Calculated results with some random noise added

## baddeleyite-type hafnium oxide, H$_{i}$–H$_{i}$ center
approximate HSE06 results
binding energy (positive if they attract) (Fermi level at the host's own trapped hole's level): -0.4 eV